Estimates for ideal, clean interfaces

When Fd-3m NdPt2(110) on Pnma K2SO4(001) is calculated with ML-r2SCAN+rVV10 (remark: this method failed a lab check: work of separation), the work of separation is 0.93 J/m².
We ran ML-r2SCAN+rVV10 on hexagonal Co(0001) deposited on Sr2GeSe4(100) (remark: this method failed a lab check: work of separation) and found that its work of separation is 0.89 J/m².
When TiGa3(101) deposited on Mo2GaC(0001) is calculated with ML-r2SCAN+rVV10, the work of separation is 4.16 J/m².
We ran ML-r2SCAN+rVV10 on Im-3m W(110) on F-43m LiZnN(110) (remark: this method failed a lab check: work of separation) and found that its work of separation is 2.85 J/m².